Approximate values from a learned model for real and hypothetical materials (not first-principles results)

ML-r²SCAN predicts that the a-SiO₂/a-HfO₂ interface with Pm–Sr oxide interlayer (cation ratio 75:25) (remark: a learned potential made the glass; this method failed a lab check; the HfO2 is largely crystalline) has a Vt shift of -0.748 V.
ML-r²SCAN gives the a-SiO₂/a-HfO₂ interface with Mo–Pb oxide interlayer (cation ratio 75:25) (remark: a learned potential made the glass; this method failed a lab check; the HfO2 is largely crystalline) a Vt shift of -0.473 V.